Surrogate-model predictions

- Im-3m K(110) on P6/mmm NdGa2(0001): ML-r2SCAN+rVV10 work of separation (WoS) 1.04 J/m^2
- Ag(111)–LaOCl(001) interface: ML-r2SCAN+rVV10 (remark: this method failed a lab check: a work of adhesion's change between two substrates) interfacial cleavage energy 0.44 J/m^2
- Y(0001)–BeO(11$\bar{2}$0) interface: ML-r2SCAN+rVV10 (remark: this method failed a lab check: a work of adhesion's change between two substrates) interfacial cleavage energy 1.2 J/m^2
- orthorhombic CaAg(010) deposited on cubic LaZn(111): ML-r2SCAN+rVV10 work of separation (WoS) 1.43 J/m^2
- hexagonal YCu$_5$(0001) deposited on tetragonal Cu$_2$HgSiTe$_4$(110): ML-r2SCAN+rVV10 (remark: this method failed a lab check: work of separation) work of separation (WoS) 1.86 J/m^2
- P63/mmc Tm(0001) on Pnnm PtGe2(101): ML-r2SCAN+rVV10 work of separation (WoS) 3.61 J/m^2
- B35 CoSn(10$\bar{1}$0) deposited on cubic NdB$_6$(111): ML-r2SCAN+rVV10 work of separation (WoS) 2.08 J/m^2
- orthorhombic Cu$_3$Sn(001) deposited on monoclinic Al$_2$O$_3$(100): ML-r2SCAN+rVV10 (remark: this method failed a lab check: work of separation) work of separation (WoS) 0.41 J/m^2
- Pm-3m AuZn(100) on I-42m Cu2HgSiTe4(001): ML-r2SCAN+rVV10 (remark: this method failed a lab check: work of separation) work of separation (WoS) 1.22 J/m^2
- tetragonal Mo$_5$Si$_3$(110) deposited on orthorhombic RuGa$_2$(111): ML-r2SCAN+rVV10 (remark: this method failed a lab check: work of separation) work of separation (WoS) 3.12 J/m^2
- cubic TbHg(100) deposited on SiO$_2$(100) [I$\bar{4}$2d]: ML-r2SCAN+rVV10 (remark: this method failed a lab check: work of separation) work of separation (WoS) 3.08 J/m^2
- orthorhombic Ir$_3$Si$_4$(100) deposited on orthorhombic Sb$_2$S$_3$(100): ML-r2SCAN+rVV10 (remark: this method failed a lab check: work of separation) work of separation (WoS) 1.25 J/m^2